Machine-learning estimates, not calculations

monoclinic HfO2 in P2_1/c, N replacing O adjacent to N replacing O
functional: ML-estimated HSE06
binding energy (positive if they attract) (Fermi level at mid-gap): -0.29 eV

3C-SiC, Ge replacing Si adjacent to the C self-interstitial
functional: ML-HSE06
binding energy (positive if they attract) (Ge_Si(0) + C_i(+1) → Ge_Si–C_i(+1)): -0.16 eV

β-Si3N4 in P63/m, Ga on Si's site next to interstitial H
functional: ML-estimated HSE06
binding energy (positive if they attract) (Ga_Si(-1) + H_i(+1) → Ga_Si–H_i(0)): 0.97 eV

h-BN in P6_3/mmc, Ba replacing B adjacent to H at an interstitial site
functional: ML-HSE06
binding energy (positive if they attract) (Ba_B(-1) + H_i(+1) → Ba_B–H_i(0)): 3.71 eV

beta-Ga2O3 in C2/m, F on O's site next to interstitial vanadium (V, which isn't a vacancy)
functional: ML-predicted HSE06
binding energy (positive if they attract) (Fermi level at the host's own trapped hole's level): -1.07 eV

wurtzite GaN in P6_3mc, Ag replacing Ga adjacent to the Ga self-interstitial
functional: surrogate HSE06
binding energy (positive if they attract) (between neutral defects): 6 eV

zincblende Si0.5Ge0.5, Ag replacing Ge adjacent to B replacing Ge, ordered alloy
functional: ML-estimated HSE06
binding energy (positive if they attract) (between neutral defects): 0.43 eV

bixbyite In2O3 in Ia-3, Hf replacing In adjacent to W replacing In
functional: ML-HSE06
binding energy (positive if they attract) (Hf_In(+1) + W_In(+3) + e⁻ → Hf_In–W_In(+3)): -0.53 eV

rutile SnO2 in P4_2/mnm, Nb replacing Sn adjacent to C at an interstitial site
functional: estimated HSE06
binding energy (positive if they attract) (Nb_Sn(+1) + C_i(0) + e⁻ → Nb_Sn–C_i(0)): 0.72 eV

HfZrO4 in Pc, C on Hf's site next to Zn on Zr's site, an ordered alloy
functional: ML-predicted HSE06
binding energy (positive if they attract) (C_Hf(0) + Zn_Zr(-1) → C_Hf–Zn_Zr(-1)): 0.96 eV

A-La2O3, Be replacing La adjacent to Ti replacing La
functional: estimated HSE06
binding energy (positive if they attract) (Be_La(-1) + Ti_La(+1) → Be_La–Ti_La(0)): 0.52 eV

θ-Al2O3 in C2/m, Ga on Al's site next to Sc on Al's site
functional: ML-HSE06
binding energy (positive if they attract) (Ga_Al(0) + Sc_Al(0) → Ga_Al–Sc_Al(0)): 0.01 eV

zircon (ZrSiO4), Be replacing Zr adjacent to a vacant Si site
functional: estimated HSE06
binding energy (positive if they attract) (Be_Zr(0) + v_Si(0) → Be_Zr–v_Si(0)): 1.72 eV

zincblende GaP, Sn replacing Ga adjacent to Li at an interstitial site
functional: ML-HSE06
binding energy (positive if they attract) (Sn_Ga(+1) + Li_i(+1) + 2 e⁻ → Sn_Ga–Li_i(0)): 0.01 eV

wurtzite ZnO in P6_3mc, Sn replacing Zn adjacent to Ni at an interstitial site
functional: ML-estimated HSE06
binding energy (positive if they attract) (Sn_Zn(+1) + Ni_i(0) → Sn_Zn–Ni_i(+1)): 0.21 eV

m-ZrO2, B replacing Zr adjacent to Nb replacing Zr
functional: surrogate HSE06
binding energy (positive if they attract) (between neutral defects): 3.23 eV

alpha-quartz SiO2 in P3221, Ga on O's site next to Te on O's site
functional: estimated HSE06
binding energy (positive if they attract) (Ga_O(+1) + Te_O(+1) → Ga_O–Te_O(+2)): 2.04 eV

cubic BAs in F-43m, Hf on B's site next to interstitial C
functional: estimated HSE06
binding energy (positive if they attract) (Fermi level at mid-gap): 0.47 eV

alpha-Ge, Zn substitutional adjacent to O at an interstitial site
functional: ML-estimated HSE06
binding energy (positive if they attract) (Zn_Ge(-2) + O_i(0) + 2 h⁺ → Zn_Ge–O_i(0)): 0.21 eV

zincblende GaAs, Na replacing Ga adjacent to Se replacing As
functional: estimated HSE06
binding energy (positive if they attract) (Na_Ga(-2) + Se_As(+1) → Na_Ga–Se_As(-1)): 1.08 eV

2H-WSe2, F replacing Se adjacent to Zn replacing W
functional: ML-estimated HSE06
binding energy (positive if they attract) (F_Se(+1) + Zn_W(-2) → F_Se–Zn_W(-1)): 1.83 eV

2H-MoS2 in P6_3/mmc, Lu replacing Mo adjacent to a vacant Mo site
functional: estimated HSE06
binding energy (positive if they attract) (Lu_Mo(-1) + v_Mo(-2) → Lu_Mo–v_Mo(-3)): 0.19 eV

tungstenite (WS2) in P6_3/mmc, Se replacing S adjacent to Be at an interstitial site
functional: ML-HSE06
binding energy (positive if they attract) (Fermi level at the valence band's top): -0.8 eV

diamond cubic Si, Pd substitutional adjacent to N at an interstitial site
functional: ML-estimated HSE06
binding energy (positive if they attract) (Pd_Si(0) + N_i(0) → Pd_Si–N_i(0)): 1.4 eV